- amorphous La0.6Sr0.4O1.3 on monolayer MoSe2: ML-r2SCAN with hybrid band edges (remark: a learned potential made the glass; this method failed a lab check) conduction band offset (La0.6Sr0.4O1.3 relative to MoSe2) 3.14 eV
- interface between a-Zr0.9Ti0.1O1.71N0.19 and WS2 monolayer: ML-r2SCAN with hybrid band edges (remark: a learned potential made the glass; this method failed a lab check) conduction band offset (Zr0.9Ti0.1O1.71N0.19 relative to WS2) 1.13 eV
- interface between a-Nb0.6Si0.4O2.3 and GaAs: ML-r2SCAN with hybrid band edges (remark: a learned potential made the glass; this method failed a lab check) conduction band offset (Nb0.6Si0.4O2.3 relative to GaAs) 0.88 eV
- interface between a-Zr0.9Al0.1O1.95 and InP: ML-r2SCAN with hybrid band edges (remark: a learned potential made the glass; this method failed a lab check) conduction band offset (Zr0.9Al0.1O1.95 relative to InP) 2.18 eV
- interface between a-Ta0.6Ge0.4O1.67N0.42 and MoS2 monolayer: ML-r2SCAN with hybrid band edges (remark: a learned potential made the glass; this method failed a lab check) conduction band offset (Ta0.6Ge0.4O1.67N0.42 relative to MoS2) 1.00 eV
- interface between a-Si0.7La0.3O1.85 and GaSb: ML-r2SCAN with hybrid band edges (remark: a learned potential made the glass; this method failed a lab check) conduction band offset (Si0.7La0.3O1.85 relative to GaSb) 3.32 eV
- interface between a-La0.8Al0.2O1.5 and GaN: ML-r2SCAN with hybrid band edges (remark: a learned potential made the glass; this method failed a lab check) conduction band offset (La0.8Al0.2O1.5 relative to GaN) 1.89 eV
- interface between a-Sc0.8Mg0.2O1.4 and GaN: ML-r2SCAN with hybrid band edges (remark: a learned potential made the glass; this method failed a lab check) conduction band offset (Sc0.8Mg0.2O1.4 relative to GaN) 1.70 eV
- interface between a-Hf0.6Sc0.4O1.31N0.33 and GaN: ML-r2SCAN with hybrid band edges (remark: a learned potential made the glass; this method failed a lab check) conduction band offset (Hf0.6Sc0.4O1.31N0.33 relative to GaN) 1.29 eV
- interface between a-AlLuO3 and WS2 monolayer: ML-r2SCAN with hybrid band edges (remark: a learned potential made the glass; this method failed a lab check) conduction band offset (AlLuO3 relative to WS2) 2.50 eV
- interface between a-Sc0.8Si0.2O1.6 and Si: ML-r2SCAN with hybrid band edges (remark: a learned potential made the glass; this method failed a lab check) conduction band offset (Sc0.8Si0.2O1.6 relative to Si) 1.81 eV
- interface between a-Ga0.6Ta0.4O1.9 and GaAs: ML-r2SCAN with hybrid band edges (remark: a learned potential made the glass; this method failed a lab check) conduction band offset (Ga0.6Ta0.4O1.9 relative to GaAs) 1.18 eV
- interface between a-In0.6Y0.4O1.5 and SiGe3: ML-r2SCAN with hybrid band edges (remark: a learned potential made the glass; this method failed a lab check) conduction band offset (In0.6Y0.4O1.5 relative to SiGe3) -0.06 eV
- interface between a-BTaO4 and MoS2 monolayer: ML-r2SCAN with hybrid band edges (remark: a learned potential made the glass; this method failed a lab check) conduction band offset (BTaO4 relative to MoS2) 1.38 eV
- interface between a-TiO1.22N0.52 and 4H-SiC: ML-r2SCAN with hybrid band edges (remark: a learned potential made the glass; this method failed a lab check) conduction band offset (Ti1O1.22N0.52 relative to 4H-SiC) -0.85 eV
- interface between a-Be0.5Ta0.5O1.5N0.17 and 3C-SiC: ML-r2SCAN with hybrid band edges (remark: a learned potential made the glass; this method failed a lab check) conduction band offset (Be0.5Ta0.5O1.5N0.17 relative to 3C-SiC) 1.50 eV
- interface between a-Zn0.9Hf0.1O1.1 and InAs: ML-r2SCAN with hybrid band edges (remark: a learned potential made the glass; this method failed a lab check) conduction band offset (Zn0.9Hf0.1O1.1 relative to InAs) 1.16 eV
- interface between a-Ga0.6Pr0.4O0.91N0.39 and SiGe3: ML-r2SCAN with hybrid band edges (remark: a learned potential made the glass; this method failed a lab check; 4f levels left out) conduction band offset (Ga0.6Pr0.4O0.91N0.39 relative to SiGe3) 1.15 eV
- amorphous Si0.8Nd0.2O1.9 on GaN: ML-r2SCAN with hybrid band edges (remark: a learned potential made the glass; this method failed a lab check; 4f levels left out) conduction band offset (Si0.8Nd0.2O1.9 relative to GaN) 3.48 eV
- amorphous Ti0.7Hf0.3O2 on monolayer WS2: ML-r2SCAN with hybrid band edges (remark: a learned potential made the glass; this method failed a lab check) conduction band offset (Ti0.7Hf0.3O2 relative to WS2) 0.35 eV
- interface between a-Hf2P2O9 and GaN: ML-r2SCAN with hybrid band edges (remark: a learned potential made the glass; this method failed a lab check) conduction band offset (Hf2P2O9 relative to GaN) 3.41 eV
- interface between a-Si2N2O9 and 4H-SiC: ML-r2SCAN with hybrid band edges (remark: a learned potential made the glass; this method failed a lab check) conduction band offset (Si2N2O9 relative to 4H-SiC) 2.47 eV
- interface between a-Nd0.5Zr0.5O1.5N0.17 and InP: ML-r2SCAN with hybrid band edges (remark: a learned potential made the glass; this method failed a lab check; 4f levels left out) conduction band offset (Nd0.5Zr0.5O1.5N0.17 relative to InP) 2.21 eV
- amorphous ZrSrO3 on GaN: ML-r2SCAN with hybrid band edges (remark: a learned potential made the glass; this method failed a lab check) conduction band offset (ZrSrO3 relative to GaN) 1.74 eV
- interface between a-Dy0.8Si0.2O1.6 and WS2 monolayer: ML-r2SCAN with hybrid band edges (remark: a learned potential made the glass; this method failed a lab check; 4f levels left out) conduction band offset (Dy0.8Si0.2O1.6 relative to WS2) 3.02 eV
- amorphous B0.8Al0.2O1.5 on GaAs: ML-r2SCAN with hybrid band edges (remark: a learned potential made the glass; this method failed a lab check) conduction band offset (B0.8Al0.2O1.5 relative to GaAs) 4.07 eV
- interface between a-Tb0.8Zn0.2O1.4 and WS2 monolayer: ML-r2SCAN with hybrid band edges (remark: a learned potential made the glass; this method failed a lab check; 4f levels left out) conduction band offset (Tb0.8Zn0.2O1.4 relative to WS2) 2.61 eV
- amorphous Si0.7Sn0.3O2 on GaN: ML-r2SCAN with hybrid band edges (remark: a learned potential made the glass; this method failed a lab check) conduction band offset (Si0.7Sn0.3O2 relative to GaN) 1.14 eV
- interface between a-Al0.8Ba0.2O0.85N0.37 and Si: ML-r2SCAN with hybrid band edges (remark: a learned potential made the glass; this method failed a lab check) conduction band offset (Al0.8Ba0.2O0.85N0.37 relative to Si) 1.25 eV
- amorphous Al0.9B0.1O1.5 on Ge: ML-r2SCAN with hybrid band edges (remark: a learned potential made the glass; this method failed a lab check) conduction band offset (Al0.9B0.1O1.5 relative to Ge) 2.99 eV
- amorphous Sn0.7La0.3O1.85 on GaN: ML-r2SCAN with hybrid band edges (remark: a learned potential made the glass; this method failed a lab check) conduction band offset (Sn0.7La0.3O1.85 relative to GaN) -0.48 eV
- interface between a-Si0.7Ta0.3O2.15 and SiGe3: ML-r2SCAN with hybrid band edges (remark: a learned potential made the glass; this method failed a lab check) conduction band offset (Si0.7Ta0.3O2.15 relative to SiGe3) 2.26 eV